## Ni2Si (dinickel silicide) [I4/mmm], (100) slab
ML-DFT (r2SCAN) results
E_vac − EF: 4.87 eV

## Ca3InSn3 [Fm-3m], (110) surface
ML-DFT (r2SCAN) results
E_vac − EF: 3.58 eV

## zinc iron phosphide (Zn5Fe4P6) [Immm], (010) slab
ML-r2SCAN+rVV10 results
E_vac − EF: 4.70 eV

## silver silicide (Ag4Si) [I4/m], (121) slab
ML-DFT (r2SCAN) results
E_vac − EF: 4.56 eV